Surrogate-model predictions

- silicon, Na atom at an interstitial site paired with a Si interstitial: ML-estimated HSE06 binding energy (positive if they attract) (Fermi level at the conduction band's bottom) 1.23 eV
- Si2N2O [Cmc21], interstitial Co atom next to P substituting for N: ML-estimated HSE06 complex binding energy for total charge +1 0.39 eV
- ZB GaAs, Ga_As substitution paired with interstitial Co: ML-predicted HSE06 pair binding energy (Ga_As(-2) + Co_i(+1) → Ga_As–Co_i(-1)) 1.02 eV
- cubic BAs [F-43m], Y on B's site next to interstitial vanadium (V, which isn't a vacancy): estimated HSE06 binding energy of the complex (E_F at the CBM, > 0 is attractive) 0.42 eV
- polar orthorhombic HfO2, Mg_Hf substitutional defect and the Lu_Hf substitutional defect side by side: ML-estimated HSE06 stabilization energy of the pair in Lu_Hf(-1) + Mg_Hf(+1) → Lu_Hf–Mg_Hf(0) 0.85 eV
- C [Fd-3m], P_C-K_i pair: estimated HSE06 (remark: shallow levels aren't counted) transition level for +2/+1 relative to the VBM 3.34 eV
- wurtzite GaN [P63mc], complex of the Ga monovacancy and In on the Ga sublattice at nearest-neighbour separation: ML-predicted HSE06 (remark: shallow levels aren't counted) ε(-2/-3) above the valence band maximum 2.25 eV
- rutile GeO2 [P42/mnm], Zn on Ge's site next to a vacancy of O: ML-predicted HSE06 (remark: shallow levels aren't counted) charge transition level (0/-2) below the conduction band minimum 0.35 eV